Predictions of a model fitted to DFT for materials that may not exist (not calculations)

Ni1 Pt5 Sc4 (C2/m); ML-r2SCAN meta-GGA; ΘD 254 K